Estimated by a model fitted to DFT

Formula; Symmetry; Case; Functional; Remark; Result
4H-SiC; -; F_Si-F_i complex; ML-estimated HSE06; shallow levels aren't counted; transition level above valence band (+1/0) 1.66 eV
YOF; R-3m; Au on interstitial sites, q = +1, rhombohedral; ML-predicted r2SCAN; -; energy barrier for diffusion (excluding formation) 1.31 eV
β-Ga2O3; C2/m; 1NN complex of the Ti-on-Ga substitution with Cd substituting for Ga; ML-HSE06; shallow levels aren't counted; CBM-referenced depth of ε(+2/+1) 3.95 eV
zinc-blende AlAs; -; substitutional Sn on the Al sublattice beside a Ge atom occupying an Al site; surrogate HSE06; shallow levels aren't counted; transition level above valence band (+1/0) 2.07 eV
rutile SnO2; P42/mnm; interstitial Co atom paired with the Sb_Sn substitutional defect at nearest-neighbour distance; ML-estimated HSE06; -; binding energy (positive if they attract) (Sb_Sn(+1) + Co_i(+1) → Sb_Sn–Co_i(+2)) -0.42 eV
LiTaO3; -; +2 state of interstitial Ca atoms, rhombohedral; ML-predicted r2SCAN; -; energy barrier for diffusion (excluding formation) 2.21 eV
monoclinic ZrO2; P21/c; one Ni atom in an interstitial position as a nearest neighbour of one Zn atom in place of a host Zr atom; surrogate HSE06; shallow levels aren't counted; location of ε(+1/0) above the valence band edge 1.36 eV
2H-MoS2; P63/mmc; one Na atom in place of a host Mo atom as a nearest neighbour of N at a site normally held by S; ML-predicted HSE06; shallow levels aren't counted; transition level above valence band (-2/-3) 1.08 eV